* Al5RhMnPd (Imm2): ML-r²SCAN intraband plasma frequency 3.52 eV